Neural-network predictions

Calculations on Pt3AgC2 (space group P4/mmm) with ML-r²SCAN yield an elastic stiffness C33 of 343 GPa. With ML-r²SCAN, we obtain for Mn9Zn2Mo4P3N2 (space group C2221) an elastic stiffness C33 of 252 GPa. Calculations on LaYAu2Ga2 (space group P-3m1) with ML-r²SCAN yield an elastic stiffness C33 of 106 GPa. With ML-r²SCAN, we obtain for Ti2Pt9In (space group P4/mmm) an elastic stiffness C33 of 331 GPa. With ML-r2SCAN+rVV10, we obtain for scandium oxychloride (space group Pmmn) an elastic stiffness C33 of 21 GPa. Calculations on CaMg2Cu2P2 (space group R-3m) with ML-r²SCAN yield an elastic stiffness C33 of 126 GPa. With ML-r²SCAN, we obtain for VIr5 (space group P4/mmm) an elastic stiffness C33 of 567 GPa. Calculations on Ca2TmRuC4 (space group C2/m) with ML-r²SCAN yield an elastic stiffness C33 of 177 GPa. Calculations on V6In2N (space group I4/mmm) with ML-r²SCAN yield an elastic stiffness C33 of 215 GPa. Calculations on Ba2LaCu3S7 (space group Pmmm) with ML-r²SCAN yield an elastic stiffness C33 of 103 GPa. Calculations on MgCdMnTe3 (space group P3m1) with ML-r2SCAN+rVV10 yield an elastic stiffness C33 of 64 GPa. With ML-r2SCAN+U, we obtain for Sr10CaSc2Fe11Co2O39 (space group C2/m) an elastic stiffness C33 of 301 GPa. With ML-r²SCAN, we obtain for GaAu4In2 (space group Cmmm) an elastic stiffness C33 of 117 GPa. Calculations on CdNiSn2S6 (space group P42nm) with ML-r2SCAN+rVV10 yield an elastic stiffness C33 of 84 GPa. Calculations on BaSrZn2Ge2 (space group P-3m1) with ML-r²SCAN yield an elastic stiffness C33 of 74 GPa. With ML-r²SCAN, we obtain for Cr7Co4MoC4 (space group Pbam) an elastic stiffness C33 of 373 GPa. Calculations on N2Mg3O8 (space group C2/m) with ML-r2SCAN+U yield an elastic stiffness C33 of 157 GPa. With ML-r²SCAN, we obtain for SrAu3Si (space group P4/nmm) an elastic stiffness C33 of 137 GPa. With ML-r²SCAN, we obtain for Sr2Yb2UInN5 (space group P4/mmm) an elastic stiffness C33 of 171 GPa. With ML-r²SCAN, we obtain for Mn3TiC3 (space group Cmcm) an elastic stiffness C33 of 370 GPa. Calculations on PdTi2Se4 (space group C2/m) with ML-r²SCAN yield an elastic stiffness C33 of 131 GPa. With ML-r2SCAN+U, we obtain for Ra2KCo3F12 (space group C2/m) an elastic stiffness C33 of 90 GPa. Calculations on Hf5Zr2Zn7Ag6 (space group Pmmm) with ML-r²SCAN yield an elastic stiffness C33 of 171 GPa. Calculations on SiH4FMgLi3O7P2 (space group P21/m) with ML-r2SCAN+rVV10 yield an elastic stiffness C33 of 80 GPa. With ML-r²SCAN, we obtain for PrY3Al4Te12 (space group C2/c) an elastic stiffness C33 of 53 GPa. Calculations on Nb3PGa3 (space group P63/m) with ML-r²SCAN yield an elastic stiffness C33 of 269 GPa. With ML-r2SCAN+rVV10 and r2SCAN, we obtain for HgCdS2 (space group R3m) an elastic stiffness C33 of 95 GPa. With ML-r²SCAN, we obtain for Tb3Cu8Si3Pd6Au (space group R-3m) an elastic stiffness C33 of 222 GPa. Calculations on CsCuTiTe3 (space group Cmcm) with ML-r2SCAN+rVV10 yield an elastic stiffness C33 of 95 GPa. With ML-r²SCAN, we obtain for Ti3Ir2Au2 (space group C2/m) an elastic stiffness C33 of 276 GPa. Calculations on Hf2ZrSb (space group P42/mmc) with ML-r²SCAN yield an elastic stiffness C33 of 204 GPa. With ML-r²SCAN, we obtain for LaHf8Au3C7Se2 (space group P1) an elastic stiffness C33 of 261 GPa.